# Neural-network predictions for known or invented materials

## monoclinic K$_4$Co$_8$BiO$_{17}$ [C2/c]
ML-r²SCAN+U results
effective mass of electrons: 13.3 m₀

## orthorhombic CaAgSb [Pnma], substitutional lanthanum impurity at the calcium site (LaCa)
ML-DFT-HSE06 results
remark: further charges may be stable
ε(0/+) − E$_v$: 0.34 eV